{"formula": "MgCa2BaSi2O8", "sg": "P-3", "case": "potassium incorporated on the barium sublattice", "xc": "ML-HSE06", "remark": "further charges may be stable", "acceptor ionization energy (0/-1) [eV]": 0.7}